Machine-learning estimates, not calculations

Compound  Symmetry  Case  Functional  Migration barrier [eV]
BeO  P63mc  Ge migration by the vacancy mechanism, wurtzite, on Be's site, paired with a vacancy of Be, charge -2  ML-predicted DFT-r2SCAN  2.42
zinc-blende boron arsenide  F-43m  interstitial Si diffusion, q=0  surrogate DFT-r2SCAN  1.08
CdTe  F-43m  N migration by the interstitial mechanism, zinc-blende, charge -1  ML-estimated DFT-r2SCAN  0.92
silicon  -  V_Si-mediated As_Si diffusion, q=-2  ML-DFT-r2SCAN  1.18
rhombohedral yttrium oxyfluoride  R-3m  interstitial Pt diffusion, q=+2  ML-DFT-r2SCAN  2.04
AlN  P63mc  Ti migration by the interstitial mechanism, wurtzite, charge 0  ML-DFT-r2SCAN  2.1
cuprite cuprous oxide  Pn-3m  interstitial Be diffusion, q=+2  surrogate DFT-r2SCAN  0.53
magnesium oxide  -  interstitial Cl diffusion, q=+3  ML-predicted DFT-r2SCAN  1.68
4H-silicon carbide  P63mc  V_Si-mediated As_Si diffusion, q=-1  surrogate DFT-r2SCAN  4.01
ZnSe  F-43m  Ge migration by the interstitial mechanism, zinc-blende, charge +2  ML-DFT-HSE06  0.91
AlAs  F-43m  Si migration by the vacancy mechanism, zinc-blende, on As's site, paired with a vacancy of As, charge -2  ML-predicted DFT-HSE06  2.7
monoclinic zirconia  P21/c  V_Zr-mediated Fe_Zr diffusion, q=-5  surrogate DFT-r2SCAN  2.32